Rough figures, taken from calculations and perturbed at random.

For the binding energy Eb for neutral pair from neutral constituents (energy cost of separating the pair) of the N–vacancy complex (N_C–v_C) in 4H-silicon carbide, approximate HSE06 yields 1.17 eV.
What does approximate HSE06 give for the binding energy Eb for neutral pair from neutral constituents (energy cost of separating the pair) of the Hf–O complex (Hf_Si–O_N) in beta-silicon nitride (remark: the host may rearrange around O_N(0))? 1.00 eV.
In this work, the binding energy Eb for neutral pair from neutral constituents (energy cost of separating the pair) for the C–Ca complex (C_O–Ca_Al) in alpha-aluminum oxide at the approximate HSE06 level is about 2.9 eV.
In the case of the In–Na complex (In_Cd–Na_Cd) in zincblende cadmium telluride, the binding energy Eb for neutral pair from neutral constituents (energy cost of separating the pair) from approximate HSE06 is about 1.56 eV.
Result for the Ca–Ti complex (Ca_Hf–Ti_Hf) in monoclinic hafnia (remark: the host may rearrange around Ca_Hf–Ti_Hf(0); the host may rearrange around Ca_Hf(0)), approximate HSE06 level, binding energy Eb for neutral pair from neutral constituents (energy cost of separating the pair): 0.25 eV.
Approximate HSE06 predicts the binding energy Eb for neutral pair from neutral constituents (energy cost of separating the pair) for S on Ge's site next to a vacancy of Ge in diamond-cubic Ge (Fd-3m) to be 2.46 eV.
Density functional theory with approximate HSE06 puts the binding energy Eb for neutral pair from neutral constituents (energy cost of separating the pair) for the Ba–N complex (Ba_Hf–N_O) in m-hafnia (remark: Ba_Hf–N_O(0) has rearranged away from the named sites; the host may rearrange around Ba_Hf–N_O(0); the host may rearrange around Ba_Hf(0)) at about 2.42 eV.
Density functional theory with approximate HSE06 puts the binding energy Eb for neutral pair from neutral constituents (energy cost of separating the pair) for Ti on Hf's site next to a vacancy of Hf in monoclinic HfO2 (P21/c) (remark: the host may rearrange around Ti_Hf–v_Hf(0); Ti_Hf–v_Hf can rearrange into a lower defect; the host may rearrange around v_Hf(0)) at 0.28 eV.
Approximate HSE06 puts the binding energy Eb for neutral pair from neutral constituents (energy cost of separating the pair) for La on Zr's site next to a vacancy of O in HfZrO4 (Pc, an ordered alloy) at about 4.39 eV.
As for Ge on Si's site next to O on C's site in 4H-SiC (P63mc), the binding energy Eb for neutral pair from neutral constituents (energy cost of separating the pair) with approximate HSE06 comes out at about 0.18 eV.
Approximate HSE06 | F on C's site next to interstitial F in 4H-SiC (P63mc) | binding energy Eb for neutral pair from neutral constituents (energy cost of separating the pair) | 5.35 eV
